Estimates for ideal, clean interfaces

compound & method & work of separation (WoS) [J m⁻²] \\
\hline
P6$_{3}$/mmc BaAgP(10$\bar{1}$0)/P4/nmm AcOBr(001) interface & ML-r2SCAN+rVV10 & 0.4 \\